Estimates for ideal, clean interfaces

orthorhombic LaOS(110) grown on tetragonal KN₃(100)
functional: ML-predicted r²SCAN+rVV10
work of separation per unit area: 0.74 J m⁻²

P4/mmm TiAl(110) on P213 CoSi(100)
functional: ML-predicted r²SCAN+rVV10
work of separation per unit area: 3.41 J m⁻²

Fm-3m LiH(100) on R-3m Ba2NF(01-12)
functional: ML-predicted r²SCAN+rVV10
work of separation per unit area: 0.2 J m⁻²

P63/mmc Lu(0001) on I4/mmm NbGa3(112)
functional: ML-predicted r²SCAN+rVV10
work of separation per unit area: 3.1 J m⁻²

half-Heusler ZrCoBi(110) grown on anti-Ruddlesden-Popper Ca₄P₂O(001)
functional: ML-predicted r²SCAN+rVV10
work of separation per unit area: 1.14 J m⁻²

tetragonal Sn(110) grown on α-Th(100)
functional: ML-predicted r²SCAN+rVV10
work of separation per unit area: 2.19 J m⁻²

tetragonal Na₂HgO₂(110) grown on orthorhombic Ag₂BaSnS₄(001)
functional: ML-predicted r²SCAN+rVV10
work of separation per unit area: 0.34 J m⁻²

interface between RuAl(110) and C40-type VSi₂(112̄1)
functional: ML-predicted r²SCAN+rVV10
remark: this method has passed no lab check, and failed one on pairs that react
interface separation energy: 4 J m⁻²

Ir(111) on ReB2(11−20) (rhenium diboride structure)
functional: ML-predicted r²SCAN+rVV10
remark: this method has passed no lab check, and failed one on pairs that react
interface separation energy: 5.28 J m⁻²

Pnma CaSnO3(010) on I-42d ZnSnP2(100)
functional: ML-predicted r²SCAN+rVV10
work of separation per unit area: 1.01 J m⁻²

bcc Na(110) grown on delafossite PtCoO₂(112̄0)
functional: ML-predicted r²SCAN+rVV10
work of separation per unit area: 1.61 J m⁻²

cubic ScB₁₂(111) grown on hexagonal Na₃As(101̄0)
functional: ML-predicted r²SCAN+rVV10
remark: this method failed a lab check: work of separation
work of separation per unit area: 1.25 J m⁻²

interface between In(101) and rutile-type ZnF₂(110)
functional: ML-predicted r²SCAN+rVV10
remark: this method failed a lab check: a work of adhesion's change between two substrates
interface separation energy: 0.52 J m⁻²

anti-ThCr2Si2-type Gd₂BiO₂(001) grown on perovskite YScO₃(001)
functional: ML-predicted r²SCAN+rVV10
remark: this method failed a lab check: work of separation
work of separation per unit area: 1.82 J m⁻²

interface between CoAl(110) and ZrO₂(100) (polar orthorhombic hafnia type)
functional: ML-predicted r²SCAN+rVV10
remark: this method failed a lab check: a work of adhesion's change between two substrates
interface separation energy: 1.51 J m⁻²

hcp Os(0001) grown on orthorhombic SrSn(001)
functional: ML-predicted r²SCAN+rVV10
work of separation per unit area: 2.33 J m⁻²